At the ML-r2SCAN level, La$_3$IrAu$_5$ intermetallic in P$\bar{6}$2m, No. 189 shows an intraband plasma frequency of 3.24 eV.
At the ML-r2SCAN level, La3Rh2Ge in P4/mmm shows an intraband plasma frequency of 3.63 eV.
At the ML-r2SCAN level, La$_3$PdPt$_2$ intermetallic in R$\bar{3}$c, No. 167 shows an intraband plasma frequency of 3.58 eV.
According to ML-r2SCAN, Sr3In2Si3 in Cmcm has an intraband plasma frequency of 1.90 eV.
According to ML-r2SCAN, PdAg4Au7 in R32 has an intraband plasma frequency of 6.92 eV.
According to ML-r2SCAN, lanthanum copper silicide (La$_5$CuSi$_3$) in P6$_3$/mcm, No. 193 has an intraband plasma frequency of 2.03 eV.
According to ML-r2SCAN, Ir2O3F in R-3m has a Drude plasma frequency calculated with r2SCAN of 2.15 eV.
At the ML-r2SCAN level, rhodium bismuth germanide (Rh$_2$BiGe) in Cmcm, No. 63 shows an intraband plasma frequency of 4.27 eV.